* AlAs/In0.25Al0.6875Ga0.0625As0.375P0.625 on GaAs(110): ML-HSE06 + spin-orbit coupling (remark: this method failed a lab check) valence band offset of AlAs with respect to In0.25Al0.6875Ga0.0625As0.375P0.625 0.08 eV
* interface of GaAs0.375Sb0.625 with In0.4375Al0.375Ga0.1875As0.75Sb0.25, pseudomorphic on GaAs(001): ML-HSE06 + spin-orbit coupling (remark: this method failed a lab check) valence band offset of GaAs0.375Sb0.625 with respect to In0.4375Al0.375Ga0.1875As0.75Sb0.25 0.44 eV
* interface of Al0.1875Ga0.8125As0.625P0.375 with GaAs, pseudomorphic on GaAs(001): ML-HSE06 + spin-orbit coupling (remark: this method failed a lab check) valence band offset of Al0.1875Ga0.8125As0.625P0.375 with respect to GaAs -0.22 eV
* In0.1875Al0.25Ga0.5625As/GaP0.5Sb0.5 on GaAs(001): ML-HSE06 + spin-orbit coupling (remark: this method failed a lab check) valence band offset of In0.1875Al0.25Ga0.5625As with respect to GaP0.5Sb0.5 -0.47 eV